Approximate values: calculated results with some random noise added.

The approximate HSE binding energy E$_{b}$ ($\mathrm{Ca_{Ga}}^{×}$ + $\mathrm{Zn_{Ga}}^{•}$ -> ($\mathrm{Ca_{Ga}}$-$\mathrm{Zn_{Ga}}$)$^{•}$, positive if bound) for the ($\mathrm{Zn_{Ga}}$ + $\mathrm{Ca_{Ga}}$) complex in monoclinic Ga$_{2}$O$_{3}$ (remark: the host may rearrange around Ca_Ga–Zn_Ga(+1)) is about 0.35 eV.
Density functional theory with approximate r²SCAN puts the binding energy E$_{b}$ ($\mathrm{O_{N}}^{•}$ + $\mathrm{Va_{N}}^{×}$ -> ($\mathrm{O_{N}}$-$\mathrm{Va_{N}}$)$^{•}$, positive if bound) for O on N's site next to a vacancy of N in wurtzite GaN (P63mc) at about 0.5 eV.
Checked the approximate PBE0 binding energy E$_{b}$ ($\mathrm{Fe_{Ga}}^{×}$ + $\mathrm{Sn_{Ga}}^{•}$ -> ($\mathrm{Fe_{Ga}}$-$\mathrm{Sn_{Ga}}$)$^{•}$, positive if bound) for the ($\mathrm{Sn_{Ga}}$ + $\mathrm{Fe_{Ga}}$) complex in monoclinic Ga$_{2}$O$_{3}$ and got about 0.11 eV.
Result for the ($\mathrm{Va_{O}}$ + $\mathrm{F_{O}}$) complex in monoclinic HfO$_{2}$, approximate PBE0 level, binding energy E$_{b}$ ($\mathrm{F_{O}}^{×}$ + $\mathrm{Va_{O}}$′′ -> ($\mathrm{F_{O}}$-$\mathrm{Va_{O}}$)′′, positive if bound): about 0.39 eV.
For the binding energy E$_{b}$ ($\mathrm{Ga_{Hf}}$′ + $\mathrm{W_{Hf}}$′′′ -> ($\mathrm{Ga_{Hf}}$-$\mathrm{W_{Hf}}$)′′′′, positive if bound) for the ($\mathrm{W_{Hf}}$ + $\mathrm{Ga_{Hf}}$) complex in HfZrO$_{4}$ (Pc, ordered alloy) (remark: some electrons of Ga_Hf–W_Hf(-4) may be the host's own; some electrons of W_Hf(-3) may be the host's own; a level of Ga_Hf–W_Hf may be missing), the approximate HSE value is -0.28 eV.
For the binding energy E$_{b}$ ($\mathrm{N_{O}}$′ + $\mathrm{Si_{Hf}}^{×}$ -> ($\mathrm{N_{O}}$-$\mathrm{Si_{Hf}}$)′, positive if bound) for N on O's site next to Si on Hf's site in HfZrO4 (Pc, an ordered alloy), the approximate r²SCAN value is about 0.68 eV.
With approximate HSE, the binding energy E$_{b}$ ($\mathrm{C_{O}}^{×}$ + $\mathrm{F_{i}}^{×}$ -> ($\mathrm{C_{O}}$-$\mathrm{F_{i}}$)$^{×}$, positive if bound) for the ($\mathrm{F_{i}}$ + $\mathrm{C_{O}}$) complex in alpha-quartz SiO$_{2}$ (remark: C_O–F_i can rearrange into a lower defect; F_i can rearrange into a lower defect) is 4.32 eV.
With exchange and correlation described by approximate HSE, the binding energy E$_{b}$ (Fermi energy at the valence band edge, positive if bound) for C on As's site next to N on As's site in zinc-blende GaAs (F-43m) is -0.1 eV.
